Calculated results with some random noise added

With approximate HSE06, we obtain for La on Al's site next to Ti on Al's site in α-Al2O3 (R-3c) a binding energy for La_Al(0) + Ti_Al(-1) + e⁻ → La_Al–Ti_Al(-2) of 0.07 eV.

Calculations on substitutional Be on the Ga site next to Be at a site normally held by Ga in wurtzite GaN with approximate HSE06 (remark: the host may rearrange around Be_Ga–Be_Ga(+1)) yield a binding energy for E_F pinned at the valence band's top of 1.12 eV.